## monoclinic Ba₂CuInS₄ (P2₁/m)
ML-r²SCAN results
mean electron effective mass: 0.41 electron masses